TaSCl (P-3m1) by ML-HSE06+D3 => estimated E_gap 0.65 eV
Ba2ZnSe3 (Pnma) by ML-r2SCAN+rVV10 (remark: without LO-TO splitting) => maximum zone-center phonon frequency (no LO-TO splitting) 216 cm-1